Surrogate-model predictions for real and hypothetical materials (not first-principles results):

Q: What does ML-r2SCAN+rVV10 shifted to the HSE06 gap give for Ca4AsBr5 (C2/m)?
A: The RI at 589 nm is 2.08.

Task: estimate the ML-r2SCAN shifted to the HSE06 gap result for Y6NpGe2Bi3O20 (P21212).
Answer: RI at 589 nm 2.08

Q: What does ML-r2SCAN shifted to the HSE06 gap give for CsPaO3 (Pm-3m, no. 221)?
A: The RI at 589 nm is 2.05.

Task: estimate the ML-r2SCAN+U shifted to the HSE06 gap result for CrWO4 (Cmmm).
Answer: RI at 589 nm 2.69

Q: What does ML-r2SCAN shifted to the HSE06 gap + spin-orbit coupling give for Ac2B8O15 (P21)?
A: The RI at 589 nm is 1.74.

Q: What does ML-r2SCAN+U+rVV10 shifted to the HSE06 gap give for CsGe2RuBr8 (P-3)?
A: The RI at 589 nm is 2.33.

Task: estimate the ML-r2SCAN+U shifted to the HSE06 gap result for Cs3NbF8 (I-42m, no. 121).
Answer: RI at 589 nm 1.54

Task: estimate the ML-r2SCAN+rVV10 shifted to the HSE06 gap result for Ga3AsS3 (P63mc, no. 186).
Answer: RI at 589 nm 2.77